Rough figures, taken from calculations and perturbed at random

We ran approximate HSE06 on O on As's site next to Te on As's site in zinc-blende AlAs [F-43m] (remark: the host may rearrange around O_As–Te_As(0)) and found that its binding energy (positive if they attract) (O_As(-1) + Te_As(+1) → O_As–Te_As(0)) is 1.14 eV.
When a Cu dopant on a Ga site complexed with an As vacancy in cubic GaAs is calculated with approximate HSE06 (remark: v_As can rearrange into a lower defect), the binding energy (positive if they attract) (Cu_Ga(-2) + v_As(+1) → Cu_Ga–v_As(-1)) is 1.19 eV.